Q: What does ML-r²SCAN+rVV10 give for a-Si0.78Lu0.12Y0.1O1.37N0.34 (remark: a learned potential made the glass)?
A: The Young's modulus is 101 GPa.

Q: What does ML-HSE give for amorphous Si48La36Y16 oxide (remark: a learned potential made the glass)?
A: The estimated gap with tail states is 5.7 eV.

Q: What does ML-r²SCAN give for Al8Au4Ga3NaSr5 (P-1)?
A: The formation energy is -0.5 eV/atom.

Q: What does ML-r²SCAN+U+rVV10 give for BrCrO3Sr2 (P4/nmm)?
A: The hole mass is 3.1 m_e.

Q: What does ML-HSE give for BeGeHoNaO5 (Pnma) (remark: 4f levels left out)?
A: The estimated band gap is 5.6 eV.

Task: estimate the ML-r²SCAN result for Ga8O18Si3 (P21).
Answer: hole mass 13 m_e

Task: estimate the ML-r²SCAN+rVV10 with HSE06 band edges result for I4/mcm Cr5B3(112) on R-3m GeSb2Te4(0001) (remark: this method failed a lab check).
Answer: electron barrier 0.0 eV

Q: What does ML-r²SCAN+U and HSE06 give for Au4Ba11CoO19 (P21/c)?
A: The static dielectric constant is 16.

Task: estimate the ML-r²SCAN+U result for the (132) surface of Ti2VO5 (C2/c) (from the bulk band edges).
Answer: ionization potential 4.5 eV

Q: What does ML-r²SCAN give for SrAu2P (R-3m)?
A: The resistivity at 300 K is 37 μΩ cm.

Q: What does ML-HSE06 + spin-orbit coupling give for an AlAs/Ga0.5625In0.4375Sb heterostructure on a (001) GaAs0.375Sb0.625 substrate (remark: this method failed a lab check)?
A: The hole barrier from the first layer into the second is -1.3 eV.

Task: estimate the ML-r²SCAN with HSE06 band edges result for the point defect F_O in lead carbonate (Pnma) (in the growth that favours it most) (remark: further charges may be stable).
Answer: formation energy with Fermi level in mid gap 0.8 eV

Q: What does ML-r²SCAN+rVV10 give for the (010) surface of CaCu2SnGeTe4 (Cm)?
A: The ionization potential is 4.7 eV.

Q: What does ML-r²SCAN on a learned potential's paths give for Ag vacancy (Va_Ag) diffusion in Ag2Ga2La (I4/mmm) (path: the easiest)?
A: The migration barrier is 0.7 eV.

Task: estimate the ML model of the study of adsorption in HSE06 (starting from r²SCAN's structures) result for the (310) surface of RuZn (Pm-3m).
Answer: adsorption energy of F by HSE06 -0.5 eV

Q: What does ML-r²SCAN+U give for F6NiRbRh (P312) (at 300 K)?
A: The isotopically pure lattice thermal conductivity is 2.2 W/(m K).

Task: estimate the ML-r²SCAN+rVV10 result for As2CaI8S6 (P-1).
Answer: bulk modulus 11 GPa

Q: What does ML-r²SCAN give for amorphous Si94La6 oxynitride with 14% N (remark: a learned potential made the glass)?
A: The estimated gap with tail states is 3.7 eV.

Task: estimate the ML-r²SCAN+rVV10 result for BrCsFH (Pm).
Answer: hole mass 3.2 m_e

Q: What does ML-r²SCAN+rVV10 give for bilayer CrOCl (remark: this method failed a lab check)?
A: The work of separation is 0.24 J/m².

Q: What does ML-r²SCAN+rVV10 give for ML phosphorene on a Mo(110) electrode?
A: The unrelaxed work of separation is 4.8 J/m².

Q: What does ML-r²SCAN give for a (0001) slab of Hf2In6O21Ti4 (R3) (from the bulk band edges)?
A: The ionization potential is 7.0 eV.

Q: What does ML-HSE06 on a learned potential's paths give for Si vacancy (Va_Si) diffusion in Pr2S7Si2 (P21/c) (ion charge: 2, path: the easiest)?
A: The migration barrier is 1.3 eV.

Q: What does ML-r²SCAN give for Ag3Cd on amorphous Al2O3 (remark: a learned potential made the glass)?
A: The unrelaxed work of separation is 0.6 J/m².

Task: estimate the ML-DD-RSH-CAM result for the point defect Li_i in Bi2OSe2 (P4/nmm) (remark: further charges may be stable).
Answer: transition level above valence band (+1/0) 1.0 eV

Task: estimate the ML-r²SCAN result for P2Pd5Sr (Fm-3c).
Answer: plasma frequency 3.6 eV

Q: What does ML-r²SCAN+rVV10 with HSE06 band edges give for the Ba3SnO(110) (Pm-3m)/TiCoSb(110) (F-43m) contact (remark: this method failed a lab check)?
A: The electron barrier is 0.7 eV.

Q: What does ML-r²SCAN+rVV10 with HSE06 band edges give for the point defect Sb_Te in BaSbScTe (R3m) (remark: further charges may be stable)?
A: The transition level above valence band (0/-1) is 0.0 eV.

Q: What does ML-r²SCAN give for B3H16P3Sn3 (I212121)?
A: The electronic permittivity by r2SCAN is 3.3.

Q: What does ML-HSE06 + spin-orbit coupling give for a Ge0.9375Si0.0625/Si heterostructure on a (001) Si0.75Ge0.25 substrate (remark: this method failed a lab check)?
A: The hole barrier from the first layer into the second is 0.9 eV.

Q: What does ML-r²SCAN give for Dy2Er6Fe9Ir3Si20 (P4/mnc)?
A: The resistivity at 300 K is 103 μΩ cm.

Task: estimate the ML-r²SCAN result for the neutral point defect Va_Sn in K2MgSn (P63/m) (Sn-rich).
Answer: formation energy 2.2 eV